Machine-learning estimates, not calculations

formula; symmetry; system; method; remark; result
zinc-blende GaAs; F-43m; Si on As's site next to W on Ga's site; ML-estimated hybrid DFT (HSE06); shallow levels aren't counted; ε(+/0) − Ev 0.75 eV
monoclinic zirconium dioxide; -; Cl_i-In_Zr; ML-estimated hybrid DFT (HSE06); shallow levels aren't counted; ε(-/2-) − Ev 3.82 eV
m-hafnia; -; Ni_i-K_i; ML-estimated hybrid DFT (HSE06); shallow levels aren't counted; ε(4+/3+) − Ev 0.76 eV
wurtzite aluminum nitride; P63mc; Na_i-Si_Al; estimated hybrid DFT (HSE06); shallow levels aren't counted; ε(2+/0) − Ev 4.53 eV